compound	symmetry	system	method	E_form [eV]
hexagonal barium nickelate	P63/mmc	neutral oxygen-site vacancy, O-rich	ML-r²SCAN	1.6
Ag2NiMn2S6	C2/m	neutral Mn vacancy, Mn-rich	ML-r²SCAN	4.3